Calculated results with some random noise added

{"compound": "bixbyite Y2O3", "system": "single H interstitial in the first coordination shell of Zr on the Y sublattice", "method": "approximate HSE06", "complex binding energy for total charge +2 [eV]": -0.32}
{"compound": "monoclinic HfO2", "system": "complex of nitrogen replacing an oxygen atom and tin at a hafnium site", "method": "approximate HSE06", "binding energy for all-neutral constituents [eV]": 0.2}
{"compound": "hexagonal GaN", "system": "Ca_Ga-Mg_Ga complex", "method": "approximate HSE06", "remark": "the host may rearrange around Ca_Ga–Mg_Ga(+1)", "binding energy (positive if they attract) (Fermi level at the valence band's top) [eV]": 0.42}
{"compound": "germanium", "system": "1NN complex of Al occupying one Ge site with an extra O atom between lattice sites", "method": "approximate HSE06", "neutral-state association energy [eV]": 0.12}